Estimates from a network trained on simulations for materials that may not exist:

| compound | symmetry | case | theory | remark | result |
|---|---|---|---|---|---|
| monolayer ZrS2 on Ti3C2Cl2 | - | - | ML-r2SCAN+rVV10 | - | unrelaxed work of separation 0.2 J/m² |
| AlCa2Cs2BrClF7 | P-1, no. 2 | - | ML-r2SCAN+rVV10 | - | electron effective mass 0.5 m_e |
| Fe4Cr3Zn3Ca15O30 | P-1, no. 2 | - | ML-r2SCAN+U | without LO-TO splitting | highest zone-center phonon 700 cm-1 |
| amorphous Sb34Se66 | - | - | an ML model of a learned potential | - | density 5.2 g/cm³ |
| a-Zr0.86Te0.08Hf0.06O2 | - | - | ML-DFT-r2SCAN | a learned potential made the glass | static dielectric constant 23 |
| GaCoSm3S7 | P63, no. 173 | S-on-Sm antisite (SSm) | ML-r2SCAN with HSE06 band edges | further charges may be stable; 4f levels left out | transition level above valence band (0/-1) 1.0 eV |
| Sc3CoC4/ZnS(001) contact | - | - | ML-DFT-r2SCAN | - | interface energy -0.9 J/m² |
| Sn4K8Si4AsP15 | P1, no. 1 | - | ML-r2SCANh | - | estimated band gap 2.3 eV |